Calculated results with some random noise added

compound; space group; system; theory; remark; result
hexagonal GaN; -; nearest-neighbour configuration of a single Si atom replacing Ga and the V_N defect; approximate HSE06; Si_Ga–v_N(+4) may not be converged; +4/+2 thermodynamic level (from VBM) 0.19 eV
Hf0.5Zr0.5O2 in hafnia's polar orthorhombic form, with Hf and Zr in alternate (001) planes; -; Al substituting for Hf with H at an interstitial site as its nearest neighbour; approximate HSE06; -; energy of the +1/0 transition above the valence band top 0.53 eV
zircon, ZrSiO4; -; vacant O site and a single H interstitial side by side; approximate HSE06; the atom fills the vacancy; +3/+1 thermodynamic level (from VBM) 1.95 eV
α-Al2O3; -; F-on-O substitution and the Ge_Al substitutional defect on neighbouring sites; approximate HSE06; "some electrons of F_O–Ge_Al(-3) may be the host's own; some electrons of F_O–Ge_Al(-4) may be the host's own"; -3/-4 level, VBM-referenced 7.55 eV
w-AlN; -; extra, interstitial N atom; approximate HSE06; -; +1/0 charge-state transition energy above the VBM 2.42 eV
monoclinic HfO2; -; nearest-neighbour configuration of Mg on the Hf sublattice and N at a site normally held by O; approximate HSE06; "the host may rearrange around Mg_Hf–N_O(+5); Mg_Hf–N_O(+5) may not be converged; Mg_Hf–N_O(+3) has rearranged away from the named sites"; location of ε(+5/+3) above the valence band edge -0.13 eV
germanium; -; F_i defect and a single Ga atom replacing Ge on neighbouring sites; approximate HSE06; -; transition level above valence band (0/-2) 0.16 eV
rutile SnO2; P42/mnm; O vacancy; approximate HSE06; -; thermodynamic charge transition level (+1/0) from the valence band 2.11 eV
4H-SiC; P63mc; magnesium on the silicon site next to substitutional scandium on the silicon sublattice; approximate HSE06; -; -1/-2 charge-state transition energy above the VBM 0.43 eV
h-BN; P63/mmc; Mg_B-Mg_B pair; approximate HSE06; Mg_B–Mg_B can rearrange into a lower defect; 0/-2 charge-state transition energy above the VBM 2.96 eV
Cu2O; Pn-3m; Mg_Cu-V_O complex; approximate HSE06; Mg_Cu–v_O(0) has rearranged away from the named sites; 0/-1 thermodynamic level (from VBM) 1.64 eV
α-quartz SiO2; -; C on O's site next to Sn on Si's site; approximate HSE06; "C_O–Sn_Si(+2) may not be converged; the host may rearrange around C_O–Sn_Si(+2)"; (+2/0) level measured from the valence band maximum 3.42 eV
2H-WS2; P63/mmc; Cl on S's site next to O on S's site; approximate HSE06; at or just beyond a band edge in HSE06; 0/-1 level, VBM-referenced 1.77 eV
wurtzite BeO; -; F occupying one O site and the O monovacancy side by side; approximate HSE06; -; E(+1/0) − E_VBM 6.91 eV
bixbyite In2O3; Ia-3; complex of interstitial F and a F_i interstitial; approximate HSE06; "F_i–F_i(+1) can rearrange into a lower defect; F_i–F_i(0) can rearrange into a lower defect; F_i–F_i can rearrange into a lower defect"; transition level above valence band (+1/0) 0.66 eV
2H-WSe2; P63/mmc; nearest-neighbour pair of N occupying one Se site and substitutional Nb on the W site; approximate HSE06; -; -1/-2 level relative to the VBM 0.64 eV
silicon; -; single As atom replacing Si and C on the Si sublattice side by side; approximate HSE06; -; transition level for 0/-1 relative to the VBM 1.44 eV
rhombohedral LaAlO3; R-3c; N_O-V_O complex; approximate HSE06; N_O–v_O(+5) may not be converged; +5/+3 charge-state transition energy above the VBM 1.16 eV
hexagonal La2O3; P-3m1; V_O vacancy; approximate HSE06; -; thermodynamic +2/+1 level above the valence band 4.03 eV
β-Ga2O3; -; Li_Ga-N_O complex; approximate HSE06; -; +1/0 level, VBM-referenced 2.38 eV
zinc-blende GaAs; -; Ga-on-As substitution in the first coordination shell of S occupying one As site; approximate HSE06; -; 0/-1 level relative to the VBM -0.14 eV
cubic Y2O3; Ia-3; Zr substituting for Y directly beside Ca substituting for Y; approximate HSE06; -; transition level above valence band (0/-1) 5.27 eV
bulk 2H-MoS2; -; complex of a Cl_S substitution and a H_i interstitial; approximate HSE06; -; transition level above valence band (+2/0) 0.83 eV
α-quartz GeO2; -; N atom occupying an O site; approximate HSE06; -; +1/0 level relative to the VBM 1.34 eV